Machine-learning estimates, not calculations

At the ML-estimated r2SCAN+rVV10 level, Ni(110) [Fm-3m] deposited on Cr2AlC(0001) [P63/mmc] shows a work of separation (WoS) of 5.3 J m⁻². According to ML-estimated r2SCAN+rVV10, Ti3SiC2(10-12) [P63/mmc] deposited on TaN(100) [Fm-3m] has a work of separation (WoS) of 3.22 J m⁻². At the ML-estimated r2SCAN+rVV10 level, P-43m Cu3VSe4(100) on P-421m BaTe3(001) shows a work of separation (WoS) of 0.53 J m⁻². At the ML-estimated r2SCAN+rVV10 level, RbCl(100) [Fm-3m] deposited on MgTa2O6(100) [P42/mnm] shows a work of separation (WoS) of 0.48 J m⁻². At the ML-estimated r2SCAN+rVV10 level, TaC(100) [Fm-3m] deposited on Co(111) [Fm-3m] shows a work of separation (WoS) of 3.06 J m⁻². According to ML-estimated r2SCAN+rVV10, BaTiO3(110) [P4mm] deposited on Cu2GeSe3(010) [Cc] has a work of separation (WoS) of 1.12 J m⁻². At the ML-estimated r2SCAN+rVV10 level, Ta3Al2C(110) [P4132] deposited on Co2MnSi(110) [Fm-3m] shows a work of separation (WoS) of 3.88 J m⁻². At the ML-estimated r2SCAN+rVV10 level, IrO2(100) [P42/mnm] deposited on LaAlO3(110) [Pm-3m] (remark: this method failed a lab check: work of separation) shows a work of separation (WoS) of 3.24 J m⁻². According to ML-estimated r2SCAN+rVV10, NbSe2(0001) [P63/mmc] deposited on HoNiSb(110) [F-43m] (remark: this method failed a lab check: work of separation) has a work of separation (WoS) of 1.39 J m⁻². According to ML-estimated r2SCAN+rVV10, YbPd(111) [Pm-3m] deposited on NaInSe2(01-12) [R-3m] (remark: this method failed a lab check: work of separation) has a work of separation (WoS) of 1.88 J m⁻². According to ML-estimated r2SCAN+rVV10, the Ti(0001)/rock salt-structured HfC(110) interface (remark: this method has passed no lab check, and failed one on pairs that react) has an interfacial cleavage energy of 5.21 J m⁻². According to ML-estimated r2SCAN+rVV10, CaCN2(01-12) [R-3m] deposited on GaP(110) [F-43m] has a work of separation (WoS) of 0.98 J m⁻². According to ML-estimated r2SCAN+rVV10, Pt2Si(112) [I4/mmm] deposited on Ta2GaC(0001) [P63/mmc] has a work of separation (WoS) of 4.65 J m⁻². According to ML-estimated r2SCAN+rVV10, P-3m1 SrZn2P2(0001) on C2/m MnPS3(001) has a work of separation (WoS) of 0.34 J m⁻². According to ML-estimated r2SCAN+rVV10, NbSb2(001) [C2/m] deposited on Zn2PN3(100) [Cmc21] (remark: this method failed a lab check: work of separation) has a work of separation (WoS) of 1.76 J m⁻². According to ML-estimated r2SCAN+rVV10, GaAs(111)A [F-43m] deposited on Bi2O2S(021) [Pnnm] has a work of separation (WoS) of 0.69 J m⁻².